Surrogate-model predictions

{"formula": "polar orthorhombic HfO2", "case": "first-neighbour pair formed by the Mg_Hf substitutional defect and B at a site normally held by Hf", "xc": "ML-HSE06", "binding energy with the Fermi level at mid-gap [eV]": 0.05}